Estimates, from a fitted model

For each compound: ML-estimated total thermal conductivity [W/(cm K)]; ML-estimated melting point [K]; ML-estimated Debye temperature θ_D [K]; ML-estimated enthalpy of formation [eV/atom]
Zr₁.₁₂Ir₀.₇₈₄S₀.₁₉₆Sb₀.₉ | 0.034 2022 257 -1.00
CrAs2 | 0.064 1324 431 -0.22
La₀.₄₅Gd₀.₅₅ | 0.075 1283 154 -0.06
NdFeSb | 0.036 1692 254 -0.73
Gd2O | 0.058 2025 265 -2.11
TlPS₂ | 0.011 693 155 -0.33
Te₃H₂O₇ | 0.014 727 247 -1.08
Fd3̄m CuSc₁.₄Sn₀.₆Se₄ | 0.012 1320 232 -1.12
CrOCl₀.₄F₀.₆ | 0.09 1515 398 -2.36
SCl₄ | 0.013 254 151 -0.30
Al₂Ga | 1.4 624 341 -0.04
Pr₂GeS₅ | 0.014 1573 292 -1.69
Au₃GeGa₇ | 0.23 654 197 -0.18
P1̄ KP₄BiN₁₂ | 0.043 1082 418 -0.11
Al₄Bi₂S₉ | 0.014 1190 268 -0.98
Sn₀.₂₅Si₀.₇₅O₂ | 0.070 1614 586 -2.80